Surrogate-model predictions

ML-estimated DFT-HSE06 run on alpha-gallium(III) nitride, zirconium at the gallium position paired with zinc at the gallium position finished: pairing energy (EF at the CBM, positive means attraction) = 0.57 eV
surrogate DFT-HSE06 run on 4H-carborundum, nitrogen at an interstitial site paired with boron at the silicon position finished: pairing energy (neutral pair from neutral constituents, positive means attraction) = 2.94 eV
estimated DFT-HSE06 run on β-gallia, sodium at the gallium position paired with iron at the gallium position finished: pairing energy (Fe_Ga× + Na_Ga× → (Fe_Ga–Na_Ga)×, positive means attraction) = 0.47 eV
ML-estimated DFT-HSE06 run on wurtzite AlN in P63mc, Be on Al's site next to interstitial N finished: pairing energy (neutral pair from neutral constituents, positive means attraction) = 2.89 eV
ML-predicted DFT-HSE06 run on diamond cubic elemental silicon in Fd-3m, fluorine at an interstitial site paired with titanium on a lattice site finished: pairing energy (neutral pair from neutral constituents, positive means attraction) = 0.64 eV
ML-DFT-HSE06 run on monoclinic hafnium dioxide, lithium at an interstitial site paired with fluorine at the oxygen position finished: pairing energy (neutral pair from neutral constituents, positive means attraction) = 0.73 eV
estimated DFT-HSE06 run on α-Al2O3 in R-3c, Cu on Al's site next to F on O's site finished: pairing energy (Cu_Al• + F_O• → (Cu_Al–F_O)••, positive means attraction) = 0.07 eV
surrogate DFT-HSE06 run on alpha-germanium, fluorine at an interstitial site paired with molybdenum on a lattice site finished: pairing energy (Mo_Ge× + F_i′ → (Mo_Ge–F_i)′, positive means attraction) = 0.37 eV
ML-DFT-HSE06 run on hafnium zirconate (HfZrO4) in Pc, lanthanum at the hafnium position paired with beryllium at the hafnium position, an ordered alloy finished: pairing energy (neutral pair from neutral constituents, positive means attraction) = 1.72 eV
surrogate DFT-HSE06 run on monoclinic zirconium oxide in P21/c, interstitial oxygen paired with fluorine at an interstitial site finished: pairing energy (EF at the CBM, positive means attraction) = 0.08 eV
ML-DFT-HSE06 run on 2H-tungsten(IV) selenide in P63/mmc, fluorine at an interstitial site paired with oxygen at the selenium position finished: pairing energy (O_Se× + F_i′ → (O_Se–F_i)′, positive means attraction) = 0.27 eV
estimated DFT-HSE06 run on indium gallium zinc oxide (InGaZnO4) in P2/m, sodium at the zinc position paired with lanthanum at the zinc position, an ordered alloy finished: pairing energy (La_Zn• + Na_Zn× → (La_Zn–Na_Zn)•, positive means attraction) = 0.2 eV
ML-predicted DFT-HSE06 run on CaF2 in Fm-3m, Cl on F's site next to P on F's site finished: pairing energy (Cl_F× + P_F′′ → (Cl_F–P_F)′′, positive means attraction) = 0.74 eV
ML-DFT-HSE06 run on rhombohedral perovskite lanthanum aluminum oxide, tin at the lanthanum position paired with calcium at the aluminum position finished: pairing energy (EF at midgap, positive means attraction) = 0.63 eV
ML-estimated DFT-HSE06 run on boron nitride (BN) in F-43m, niobium at the boron position paired with magnesium at the boron position finished: pairing energy (neutral pair from neutral constituents, positive means attraction) = 4.28 eV
ML-predicted DFT-HSE06 run on zinc-blende GaAs in F-43m, P on Ga's site next to interstitial Cr finished: pairing energy (neutral pair from neutral constituents, positive means attraction) = 0.96 eV
ML-DFT-HSE06 run on molybdenite (molybdenum(IV) sulfide) in P63/mmc, titanium at the molybdenum position paired with boron at the molybdenum position finished: pairing energy (B_Mo× + Ti_Mo× → (B_Mo–Ti_Mo)×, positive means attraction) = 0.56 eV
ML-DFT-HSE06 run on beta-Si3N4 in P63/m, Sn on Si's site next to Sr on Si's site finished: pairing energy (neutral pair from neutral constituents, positive means attraction) = 0.4 eV
estimated DFT-HSE06 run on rutile titania in P42/mnm, hydrogen at an interstitial site paired with iron at an interstitial site finished: pairing energy (Fe_i• + H_i• → (Fe_i–H_i)••, positive means attraction) = 0.06 eV
estimated DFT-HSE06 run on bixbyite In2O3 in Ia-3, Cl on O's site next to interstitial Cl finished: pairing energy (Cl_O• + Cl_i• → (Cl_O–Cl_i)••, positive means attraction) = -0.36 eV
ML-DFT-HSE06 run on alpha-quartz silicon dioxide in P3221, lithium at an interstitial site paired with scandium at the silicon position finished: pairing energy (Sc_Si′ + Li_i′ → (Sc_Si–Li_i)′′, positive means attraction) = 0.01 eV
ML-DFT-HSE06 run on zinc-blende SiGe in F-43m, nickel at an interstitial site paired with carbon at an interstitial site, an ordered alloy finished: pairing energy (EF at midgap, positive means attraction) = 0.79 eV
surrogate DFT-HSE06 run on A-type lanthanum(III) oxide, sulfur at the oxygen position paired with indium at the lanthanum position finished: pairing energy (In_La× + S_O•••••••• → (In_La–S_O)••••••••, positive means attraction) = 1.11 eV
estimated DFT-HSE06 run on zinc-blende InP in F-43m, Nb on In's site next to Nb on In's site finished: pairing energy (Nb_In• + Nb_In•• → (Nb_In–Nb_In)•••, positive means attraction) = -0.44 eV